Source of all values: a machine-learned model estimating the named method's output, not calculations or measurements. Some random noise has been added.

Result for the (H_i–Au_Ge) defect complex in zinc-blende Si0.5Ge0.5 (ordered mixed crystal), ML-predicted HSE level, pairing energy (energy released on pairing) for neutral defects: 1.7 eV.
Applied to the defect in diamond cubic Si (#227) made by adding Ni at an interstitial site to the AlV cluster (remark: all defects neutral), ML-predicted HSE gives the stepwise interstitial binding energy as 3.05 eV.
Evaluating the association energy for neutral defects (isolated defects minus complex) for the Sc-Bi pair (Sc_Ca–Bi_F) in fluorite CaF2 with ML-predicted HSE gives 4.1 eV.
For the Ge2Sb2V cluster in silicon (remark: all defects neutral), the total cluster binding energy expected from ML-predicted HSE is 3.5 eV.
